Estimates for ideal, clean interfaces

film of Pd(111) on NbIr3(111) by surrogate r2SCAN+rVV10 => work of separation (WoS) 5 J/m²
I4/mcm Co2B(101) on Pm-3m HoRh(110) by surrogate r2SCAN+rVV10 => work of separation (WoS) 3.71 J/m²
film of Cu6Sn5(100) on CoAl(110) by surrogate r2SCAN+rVV10 => work of separation (WoS) 2.52 J/m²
film of Sr(0001) on BaAgSb(0001) by surrogate r2SCAN+rVV10 (remark: this method failed a lab check: work of separation) => work of separation (WoS) 0.8 J/m²